A fitted model's guesses

With ML-r2SCAN+rVV10 with HSE06 band edges, we obtain for Si on P's site in CdGaPS (R3m) (in the growth that favours it most) (remark: further charges may be stable) a defect formation energy with E<sub>F</sub> halfway between the VBM and CBM of 1.04 eV.
Calculations on bromine incorporated on the selenium sublattice (BrSe) in Na<sub>2</sub>AgU<sub>2</sub>Se<sub>6</sub> (C2/m, #12) (in the growth regime where the defect forms most readily) with ML-r2SCAN+rVV10 with HSE06 band edges (remark: further charges may be stable) yield a defect formation energy with E<sub>F</sub> halfway between the VBM and CBM of 0.57 eV.
Calculations on magnesium incorporated on the tin sublattice (MgSn) in kiddcreekite Cu<sub>6</sub>SnWS<sub>8</sub> (in the growth regime where the defect forms most readily) with ML-r2SCAN with HSE06 band edges (remark: further charges may be stable) yield a defect formation energy with E<sub>F</sub> halfway between the VBM and CBM of 0.90 eV.
With an ML model of the study of a defect (r2SCAN, against HSE06's band edges, with one trapped carrier's self-interaction removed), we obtain for hydrogen at an interstitial site (H<sub>i</sub>) in Cu<sub>2</sub>Sc<sub>2</sub>GaS<sub>3</sub> (C2, #5) (remark: further charges may be stable) a defect formation energy for a midgap Fermi level, minimized over the allowed atomic chemical potentials of 1.30 eV.